## monoclinic Sr$_2$CoNbO$_6$ (P2$_1$/c)
ML-r²SCAN+U results
valence-band hole effective mass: 4.3 mₑ

## monoclinic V$_2$Sn$_3$GeBr$_{12}$ (P2$_1$/m)
ML-r²SCAN+U results
effective mass of electrons: 2.24 mₑ

## trigonal Bi$_2$Al$_4$S$_9$ (P$\bar{3}$c1)
ML-HSE06 results
optical permittivity ε$_{opt}$: 7.92

## monoclinic Mg$_3$Te$_2$O (Cc)
ML-r2SCAN results
isotopically pure average lattice thermal conductivity at 300 K (r2SCAN, BTE): 5.0 W/m-K